# A fitted model's guesses for materials that may not exist

With ML-r2SCAN+rVV10, we obtain for amorphous SiKGeMgOx (Si:K:Ge:Mg = 45:24:18:13) (remark: a learned potential made the glass) a density of 2.69 g/cm³.
With ML-r2SCAN+rVV10, we obtain for amorphous Hf–Ge–S (12 at.% Hf, 50 at.% Ge and 38 at.% S) (remark: a learned potential made the glass) a density of 4.95 g/cm³.
With ML-r2SCAN, we obtain for amorphous W–Ti–B (53 at.% W, 43 at.% Ti and 4 at.% B) (remark: a learned potential made the glass) a density of 12.30 g/cm³.
With ML-r2SCAN+rVV10, we obtain for amorphous Ge76Te21La3 oxide (remark: a learned potential made the glass) a density of 4.36 g/cm³.
Calculations on amorphous Hf-Zr-O-N (cation ratio Hf:Zr = 92:8, N/(N+O) = 0.07) with ML-r2SCAN+rVV10 (remark: a learned potential made the glass) yield a density of 9.32 g/cm³.
Calculations on amorphous TaHfOx (Ta:Hf = 73:27) with ML-r2SCAN+rVV10 (remark: a learned potential made the glass) yield a density of 8.01 g/cm³.
Calculations on amorphous zirconium hafnium titanium oxide (Hf/(Zr+Hf+Ti) = 0.27, Ti/(Zr+Hf+Ti) = 0.22) with ML-r2SCAN+rVV10 (remark: a learned potential made the glass) yield a density of 6.30 g/cm³.
Calculations on amorphous BKSiOx (B:K:Si = 51:39:10) with ML-r2SCAN+rVV10 (remark: a learned potential made the glass) yield a density of 2.24 g/cm³.
With ML-r2SCAN+rVV10, we obtain for amorphous TaAlOx (Ta:Al = 63:37) (remark: a learned potential made the glass) a density of 6.37 g/cm³.
Calculations on amorphous Nb–Te–Se (55 at.% Nb, 23 at.% Te and 22 at.% Se) with ML-r2SCAN+rVV10 (remark: a learned potential made the glass) yield a density of 6.81 g/cm³.
Calculations on amorphous Ta-Mg-Zr-O-N (cation ratio Ta:Mg:Zr = 81:10:9, N/(N+O) = 0.46) with ML-r2SCAN+rVV10 (remark: a learned potential made the glass) yield a density of 8.31 g/cm³.
With ML-r2SCAN+rVV10, we obtain for amorphous yttrium lanthanum oxide (Y0.81La0.19O1.5) (remark: a learned potential made the glass) a density of 5.30 g/cm³.
Calculations on amorphous W–Fe–N (47 at.% W, 45 at.% Fe and 8 at.% N) with ML-r2SCAN (remark: a learned potential made the glass) yield a density of 14.08 g/cm³.
With ML-r2SCAN+rVV10, we obtain for amorphous Ge–As–Te–Se (47 at.% Ge, 11 at.% As, 36 at.% Te and 6 at.% Se) (remark: a learned potential made the glass) a density of 5.33 g/cm³.
With ML-r2SCAN+rVV10, we obtain for amorphous Al78Hf9Zr8Si5 oxide (remark: a learned potential made the glass) a density of 4.10 g/cm³.
With ML-r2SCAN, we obtain for amorphous Fe–Zr–B (75 at.% Fe, 11 at.% Zr and 14 at.% B) (remark: a learned potential made the glass) a density of 7.31 g/cm³.
With ML-r2SCAN+rVV10, we obtain for amorphous Te–Se (73 at.% Te and 27 at.% Se) (remark: a learned potential made the glass) a density of 5.47 g/cm³.
Calculations on amorphous AlSiMgPOx (Al:Si:Mg:P = 42:24:17:17) with ML-r2SCAN+rVV10 (remark: a learned potential made the glass) yield a density of 2.72 g/cm³.
Calculations on amorphous InZnTeOx (In:Zn:Te = 68:25:7) with ML-r2SCAN+rVV10 (remark: a learned potential made the glass) yield a density of 6.54 g/cm³.
Calculations on amorphous Al-Si-O-N (cation ratio Al:Si = 57:43, N/(N+O) = 0.25) with ML-r2SCAN+rVV10 (remark: a learned potential made the glass) yield a density of 2.91 g/cm³.
With ML-r2SCAN+rVV10, we obtain for amorphous La69Zr31 oxynitride with 30% N (remark: a learned potential made the glass) a density of 5.95 g/cm³.
With ML-r2SCAN+rVV10, we obtain for amorphous MgZnSiOx (Mg:Zn:Si = 73:16:11) (remark: a learned potential made the glass) a density of 3.33 g/cm³.
With ML-r2SCAN+rVV10, we obtain for amorphous Mg27Se57Te16 (remark: a learned potential made the glass) a density of 4.42 g/cm³.
With ML-r2SCAN+rVV10, we obtain for amorphous ZnTaSnTeOx (Zn:Ta:Sn:Te = 33:33:28:6) (remark: a learned potential made the glass) a density of 6.87 g/cm³.